Properties predicted by machine learning for materials that may not exist (not calculations)

BaTa₂₄Re₁₀Ge₄ (space group #123)
functional: ML-r²SCAN+rVV10
ΔHf: -0.31 eV atom⁻¹

Ir(111) deposited on rock salt-type TaC(110)
functional: ML-r²SCAN+rVV10
remark: this method failed a lab check
work of separation: 5.12 J m⁻²